Estimates for ideal, clean interfaces

We ran ML-predicted r²SCAN+rVV10 on a Tc(10-11)/MgB4(001) junction (remark: this method failed a lab check: work of separation) and found that its W_sep is 4.41 J/m2.
We ran ML-predicted r²SCAN+rVV10 on a NbRh3(110)/HfC(100) junction and found that its W_sep is 3.22 J/m2.